Learned estimates of DFT results for real and hypothetical materials (not first-principles results):

C$_{16}$H$_{13}$NO$_4$S in P$\bar{1}$ by ML-HSE06 => estimated E$_g$^dir 3.72 eV